Surrogate-model predictions

compound & case & method & activation energy for migration [eV] \\
\hline
NiSi & Al(Si) diffusing via V(Si), orthorhombic & ML-predicted r2SCAN & 1.61 \\